| compound | symmetry | functional | hole mass [m_e] |
|---|---|---|---|
| monoclinic BiMnTi4Li2Cl18 | C2/m, #12 | ML-r2SCAN+U+rVV10 | 11 |
| monoclinic Hf15PdO32 | C2/c, #15 | ML-r2SCAN | 5 |
| BaPb2Br6 | P-31m | ML-r2SCAN+rVV10 | 2.2 |
| WN2 | Fd-3m | ML-r2SCAN | 0.7 |
| trigonal Ru2FeGaCl6F6 | P3, #143 | ML-r2SCAN | 16 |
| rhombohedral CeNa2Br6 | R-3, #148 | ML-r2SCAN+rVV10 | 4 |
| CaBaB6O8(OH)6·3H2O | P2/c | ML-r2SCAN | 12 |
| Cs2Sr2BiAs | P4mm | ML-r2SCAN+rVV10 | 1.5 |
| Ba10(AsO4)6S | P-3 | ML-r2SCAN | 23 |
| monoclinic Ta2O6C4 | C2/m, #12 | ML-r2SCAN+rVV10 | 2.8 |
| Bi3SbS6 | P21/m | ML-r2SCAN | 1.5 |
| monoclinic Cs2Mo2O5(C2O4)2·2H2O | P21/c, #14 | ML-r2SCAN+U+rVV10 | 19 |
| orthorhombic Tl2NbTaCa4N8 | Imm2, #44 | ML-r2SCAN | 1.3 |
| tetragonal PdRbPSe4 | I4/mcm, #140 | ML-r2SCAN+rVV10 | 1.8 |
| monoclinic C4H8MoNO3S2 | P21, #4 | ML-r2SCAN | 13 |
| Tl2Zr(BO3)2 | R-3m | ML-r2SCAN+rVV10 | 1.8 |
| BaZnOSe | P3m1 | ML-r2SCAN | 0.9 |
| tetragonal Sr2GeO3Cl2 | I4/m, #87 | ML-r2SCAN | 5 |
| cubic AlLiBa3K4F14 | Fm-3m, #225 | ML-r2SCAN+rVV10 | 7 |
| trigonal SnTl2AlP3O12 | P-3, #147 | ML-r2SCAN | 4 |
| β-K2SO4-type ZnRb2Br4 | - | ML-r2SCAN+rVV10 | 2.0 |
| monoclinic WNa3F7 | Cm, #8 | ML-r2SCAN+U | 24 |
| triclinic Tm2Li2Si5O14 | P1, #1 | ML-r2SCAN | 10 |
| tetragonal ThY2GeON4 | I4/mcm, #140 | ML-r2SCAN | 1.0 |
| ScGaN2 | I-42d | ML-r2SCAN | 1.3 |
| monoclinic C16H19OP | Pc, #7 | ML-r2SCAN+rVV10 | 10 |
| BiIrSe | P21/c | ML-r2SCAN | 0.4 |
| monoclinic CrIn3Mg2Te8 | Cm, #8 | ML-r2SCAN | 0.7 |
| orthorhombic CsNiPO4·H2O | Pmn21, #31 | ML-r2SCAN+U | 9 |
| monoclinic SrSn2Br6·5H2O | C2/c, #15 | ML-r2SCAN+rVV10 | 5 |
| trigonal Al8Pr21La3O48 | P31m, #157 | ML-r2SCAN | 6 |
| LiNpS2 | R-3m | ML-r2SCAN | 1.1 |